# Output of a DFT surrogate for real and hypothetical materials

## a-GeSbS (atomic ratio Ge:Sb:S = 49:28:23)
ML-HSE06 hybrid DFT results
remark: a learned potential made the glass
predicted gap without tail states: 1.4 eV

## amorphous In64Ga23Zn13 oxide
ML-r2SCAN meta-GGA results
remark: a learned potential made the glass
static dielectric constant: 15